# Properties predicted by machine learning for possibly hypothetical materials (not calculations)

When orthorhombic Mn$_{14}$Ni$_{3}$Bi$_{5}$O$_{30}$ in Pmm2 is calculated with ML-r2SCAN+U, the Debye temperature from the mean phonon frequency is 645 K. When orthorhombic Rh$_{2}$PtO$_{5}$ in Pnma is calculated with ML-r²SCAN, the Debye temperature from the mean phonon frequency is 780 K.